Values estimated by a neural network:

ML-r2SCAN+rVV10 with HSE06 band edges gives Nb(110) deposited on LiTaO3(10−10) an electron injection barrier of 0.8 eV.